CuZrSnS4 (Imma) by ML-DFT-r2SCAN -> B0 75 GPa